Estimated by a model fitted to DFT

ML-predicted r2SCAN+rVV10 run on Pm-3m ScPt3(110) on Pm-3m KZnF3(100) (remark: this method failed a lab check: work of separation) finished: work of separation (WoS) = 1.71 J/m²